fluorite PaO2 / ML-DFT-r2SCAN / resistivity ρ at 300 K 39.4 μΩ·cm
YAg2Pd5 (I4/mmm, tetragonal) / ML-DFT-r2SCAN / resistivity ρ at 300 K 8.9 μΩ·cm